Learned estimates of DFT results for materials that may not exist.

Crystal	Space group	Case	Method	Specific surface energy [J m⁻²]
RbTlV2Pb2Cl12	R3c	(10-11) surface	ML-r2SCAN+rVV10	0.22